Machine-learning estimates, not calculations

zinc-blende AlAs, N at an As site beside substitutional N on the As sublattice | estimated HSE06 | pair binding energy for a Fermi level at the valence band's top: -0.22 eV
wurtzite BeO, Cl on O's site next to Zn on Be's site | ML-estimated HSE06 | pair binding energy for a Fermi level at the valence band's top: -0.3 eV
A-La2O3, Sc substituting for La and Zr occupying one La site side by side | surrogate HSE06 | binding energy associated with Sc_La(0) + Zr_La(-1) → Sc_La–Zr_La(-1): 0.25 eV
monoclinic ZrO2, Ta on Zr's site next to Ti on Zr's site | surrogate HSE06 | binding energy (Fermi level at the host's own trapped hole's level): -0.16 eV
Hf0.5Zr0.5O2 in hafnia's polar orthorhombic form, with Hf and Zr in alternate (001) planes, Hf on O's site next to Mg on Hf's site | ML-predicted HSE06 (remark: shallow levels aren't counted) | location of ε(-2/-3) above the valence band edge: 5.18 eV
tetragonal SrTiO3 in I4/mcm, Ga on Sr's site next to interstitial Li | ML-estimated HSE06 | pair binding energy at total charge +2: 0.3 eV
CuAu-I ordered InGaAs2, tantalum on the indium site beside phosphorus on the arsenic site, an ordered alloy | ML-predicted HSE06 (remark: shallow levels aren't counted) | position of the +1/0 level above the VBM: 0.53 eV
ZnSe in F-43m, sulfur migration by the interstitial mechanism, zinc-blende, charge -2 | surrogate r2SCAN | migration energy: 1.1 eV
rhombohedral LaAlO3, Ca_La-Si_La complex | ML-HSE06 | complex binding energy, Ca_La(+1) + Si_La(+2) → Ca_La–Si_La(+3): 0.29 eV
β-gallium oxide, complex formed by interstitial vanadium and a missing O atom | ML-predicted HSE06 (remark: shallow levels aren't counted) | E(2+/+) - E_VBM: 3.04 eV
h-BN, complex of Sb occupying one B site and the Br_N substitutional defect at nearest-neighbour separation | ML-HSE06 (remark: shallow levels aren't counted) | ε(+1/0) referenced to the valence band edge: 3.47 eV
rock-salt MgO, complex of boron substituting for magnesium and niobium in place of one magnesium atom | ML-HSE06 | pair binding energy at total charge +1: 1.04 eV
β-Si3N4 in P63/m, H at an interstitial site adjacent to substitutional Fe on the Si site | estimated HSE06 (remark: shallow levels aren't counted) | -1/-3 ionization level above the VBM: 4.65 eV
TiC in Fm-3m, Ge migration by the vacancy mechanism, rock-salt, on Ti's site, paired with a vacancy of Ti | ML-predicted r2SCAN | energy barrier for diffusion (excluding formation): 4.74 eV
4H-SiC, complex of F substituting for C and Mg at a Si site | ML-HSE06 | binding energy (positive if they attract) (Fermi level at mid-gap): 3.4 eV
rutile SnO2 in P42/mnm, copper atom at an interstitial site beside bromine substituting for oxygen | estimated HSE06 | energy lowering upon pairing, Br_O(+1) + Cu_i(+1) → Br_O–Cu_i(+2): -0.1 eV